Surrogate-model predictions

{"formula": "monoclinic HfO2", "sg": "P21/c", "case": "Mn-on-Hf substitution and substitutional S on the O site on neighbouring sites", "xc": "ML-predicted HSE06", "pair binding energy at total charge +1 [eV]": 2.07}